Estimates, from a fitted model

# ML-estimated transverse sound velocity [km/s]; ML-estimated linear thermal expansion coefficient [10⁻⁶/K]
In4GeAs4S, 2.1, 8.8
Ca2.99Zn0.01Fe1.92Al0.08Ge3O12, 4.0, 7.3
Lu0.2Gd1.8O3, 2.8, 8.8
Al0.1In0.53PGa0.37, 3.0, 5.4
GdOsGa3, 2.4, 11.4
Cu0.3Ag0.7InTe2, 1.6, 7.7
K0.15Li0.85I, 1.5, 53.9
Ba0.92Sn8.12Sb3.88Ni4, 2.3, 14.0